Crystal	Theory	Remark	Predicted optical band gap Eg from the Tauc plot [eV]
amorphous 59Al2O3·34La2O3·7Ta2O5	ML-r²SCAN with HSE06's shift	a learned potential made the glass; this method failed a lab check	5.63
amorphous As29Sb7P19Se45	ML-r²SCAN with HSE06's shift	a learned potential made the glass; this method failed a lab check	1.29
amorphous Si41S59	ML-r²SCAN with HSE06's shift	a learned potential made the glass; this method failed a lab check	2.92
amorphous Zn78P16Ge6 oxide	ML-r²SCAN with HSE06's shift	a learned potential made the glass; this method failed a lab check	3.14
amorphous Ge38Se27S35	ML-r²SCAN with HSE06's shift	a learned potential made the glass; this method failed a lab check	1.67
amorphous 41.2Y2O3·26.9Ta2O5·31.9HfO2	ML-r²SCAN with HSE06's shift	a learned potential made the glass; this method failed a lab check	5.04
amorphous 51PbO·49CaO	ML-r²SCAN with HSE06's shift	a learned potential made the glass; this method failed a lab check	2.65
amorphous 67.5TiO2·32.5Ga2O3	ML-r²SCAN with HSE06's shift	a learned potential made the glass; this method failed a lab check	4.22
amorphous 38.9Nb2O5·30.6ZrO2·30.6TeO2	ML-r²SCAN with HSE06's shift	a learned potential made the glass; this method failed a lab check	3.97
amorphous 75SiO2·12.5B2O3·10.6K2O·1.9Li2O	ML-r²SCAN with HSE06's shift	a learned potential made the glass; this method failed a lab check	6.94
amorphous Ge30Te31Se39	ML-r²SCAN with HSE06's shift	a learned potential made the glass; this method failed a lab check	0.95
amorphous Fe92Al8 oxide	ML-r²SCAN with HSE06's shift	a learned potential made the glass; this method failed a lab check	3.81
amorphous As23Ga25Ge52	ML-r²SCAN with HSE06's shift	a learned potential made the glass; this method failed a lab check	0.68
amorphous 59.4SiO2·21.2Ta2O5·19.4HfO2	ML-r²SCAN with HSE06's shift	a learned potential made the glass; this method failed a lab check	5.17
amorphous 94.7SiO2·5.3Ta2O5	ML-r²SCAN with HSE06's shift	a learned potential made the glass; this method failed a lab check	5.99
amorphous Ge38As22Se40	ML-r²SCAN with HSE06's shift	a learned potential made the glass; this method failed a lab check	0.90
amorphous Si52B48 oxynitride with 45% N	ML-r²SCAN with HSE06's shift	a learned potential made the glass; this method failed a lab check	5.08
amorphous Sn65In18Al17 oxide	ML-r²SCAN with HSE06's shift	a learned potential made the glass; this method failed a lab check	2.44
amorphous Al79Ge12Se9	ML-r²SCAN with HSE06's shift	a learned potential made the glass; this method failed a lab check	1.74
amorphous 61SiO2·32.1BaO·7Al2O3	ML-r²SCAN with HSE06's shift	a learned potential made the glass; this method failed a lab check	6.22
amorphous Hf36Zr32Si23Ta9 oxide	ML-r²SCAN with HSE06's shift	a learned potential made the glass; this method failed a lab check	5.24
amorphous In5Te95	ML-r²SCAN with HSE06's shift	a learned potential made the glass; this method failed a lab check	0.50
amorphous Mg0.34Si0.28Y0.27Ba0.11O0.707N0.472	ML-r²SCAN with HSE06's shift	a learned potential made the glass; this method failed a lab check	3.78
amorphous 51HfO2·17Al2O3·13.7La2O3·18.3MgO	ML-r²SCAN with HSE06's shift	a learned potential made the glass; this method failed a lab check	5.68
amorphous 43.9Ta2O5·56.1HfO2	ML-r²SCAN with HSE06's shift	a learned potential made the glass; this method failed a lab check	4.77
amorphous Se53Ti40Hf7 oxide	ML-r²SCAN with HSE06's shift	a learned potential made the glass; this method failed a lab check	4.02
amorphous 54.3SrO·15.6P2O5·30.1SiO2	ML-r²SCAN with HSE06's shift	a learned potential made the glass; this method failed a lab check	6.41
amorphous P76Sb12Si12 oxide	ML-r²SCAN with HSE06's shift	a learned potential made the glass; this method failed a lab check	5.46
amorphous Sn29W44As6Te21	ML-r²SCAN with HSE06's shift	a learned potential made the glass; this method failed a lab check	1.49
amorphous La16Te56Se5S23	ML-r²SCAN with HSE06's shift	a learned potential made the glass; this method failed a lab check	0.89
amorphous Y0.48Hf0.44Al0.08O0.688N0.688	ML-r²SCAN with HSE06's shift	a learned potential made the glass; this method failed a lab check	3.30
amorphous Te52Ba45W3 oxide	ML-r²SCAN with HSE06's shift	a learned potential made the glass; this method failed a lab check	3.83